Estimated by a model fitted to DFT

compound  theory  remark  W_sep [J/m²]
Pb (001) on a W2B (101) substrate  ML-predicted r2SCAN+rVV10  this method has passed no lab check, and failed one on pairs that react  2.2
P42/mnm MoO2(101) on Fm-3m Ar(110)  ML-predicted r2SCAN+rVV10  this method failed a lab check: work of separation  0.3
cubic Ir (100)/tetragonal Zr3Te (110) stack  ML-predicted r2SCAN+rVV10  -  6.4
rhombohedral MoS2 (0001)/trigonal SnS2 (0001) stack  ML-predicted r2SCAN+rVV10  -  0.3
monoclinic GdTaO4 (11-1)/tetragonal Ba2ZrS4 (001) stack  ML-predicted r2SCAN+rVV10  -  0.6
Pbcn W2C(101) on Fm-3m Fe3Si(111)  ML-predicted r2SCAN+rVV10  -  5.1
hexagonal MoP (0001)/hexagonal LaCu2 (10-11) stack  ML-predicted r2SCAN+rVV10  -  3.3
orthorhombic BaZnOS (110)/orthorhombic Ca2GeO4 (101) stack  ML-predicted r2SCAN+rVV10  -  1.8
orthorhombic GeSe (001)/orthorhombic Rb2PtS2 (001) stack  ML-predicted r2SCAN+rVV10  -  0.4
I4/mmm Dy2O2Te(102) on R-3m KLuS2(10-11)  ML-predicted r2SCAN+rVV10  -  0.6
P6/mmm YGa2(10-11) on Pmc21 AlGaN2(010) [wurtzite (10-10)]  ML-predicted r2SCAN+rVV10  this method failed a lab check: work of separation  1.8
tetragonal CuAu (101)/hexagonal Mg (0001) stack  ML-predicted r2SCAN+rVV10  -  2.3
P42/mnm IrO2(110) on I4/mmm La2BiO2(103)  ML-predicted r2SCAN+rVV10  -  2.2
trigonal GeO2 (10-11)/cubic InAs (110) stack  ML-predicted r2SCAN+rVV10  -  0.9
Pm-3m NiAl(110) on F-43m BN(110)  ML-predicted r2SCAN+rVV10  this method failed a lab check: work of separation  1.4
cubic LaNi2 (111)/cubic Ni (100) stack  ML-predicted r2SCAN+rVV10  -  3.3
Tl (0001) on a CoSi2 (110) substrate  ML-predicted r2SCAN+rVV10  this method has passed no lab check, and failed one on pairs that react  1.5
cubic Rh (100)/orthorhombic PtSi (100) stack  ML-predicted r2SCAN+rVV10  -  4.3
P6/mmm TaB2(0001) on R-3m CdCl2(0001)  ML-predicted r2SCAN+rVV10  this method failed a lab check: work of separation  0.6
Al(111) on YB-ended YB2(11−21) (aluminium diboride structure)  ML-predicted r2SCAN+rVV10  this method has passed no lab check, and failed one on pairs that react  2.3
tetragonal CuAl2 (110)/cubic BaNbO3 (111) stack  ML-predicted r2SCAN+rVV10  -  2.4
orthorhombic Pt3Ge2 (001)/hexagonal ZnS (10-10) stack  ML-predicted r2SCAN+rVV10  this method failed a lab check: work of separation  0.9
Fm-3m Ag(110) on Fddd RuGa2(010)  ML-predicted r2SCAN+rVV10  this method failed a lab check: work of separation  2.7
P6/mmm SrAg5(0001) on Pm-3m CoAl(110)  ML-predicted r2SCAN+rVV10  -  2.4
P63/mcm Zr5Ge3(10-10) on Pm-3m CuAu3(100)  ML-predicted r2SCAN+rVV10  -  3.7
monoclinic Cu6Sn5 (001)/cubic ErMg (110) stack  ML-predicted r2SCAN+rVV10  -  2.6
P4/mmm FePt(100) on Fm-3m KCl(100)  ML-predicted r2SCAN+rVV10  this method failed a lab check: work of separation  0.5
F-43m LiZnN(110) on Fm-3m CdF2(111)  ML-predicted r2SCAN+rVV10  -  1.3
tetragonal HfH2 (101)/hexagonal Ti2AlN (0001) stack  ML-predicted r2SCAN+rVV10  -  3.4
cubic LuPd (100)/monoclinic CuAl (11-2) stack  ML-predicted r2SCAN+rVV10  -  3
P-6m2 WC(10-10) on Pbca PdS2(001)  ML-predicted r2SCAN+rVV10  this method failed a lab check: work of separation  0.8
La (001) on a HfN (110) substrate  ML-predicted r2SCAN+rVV10  this method has passed no lab check, and failed one on pairs that react  3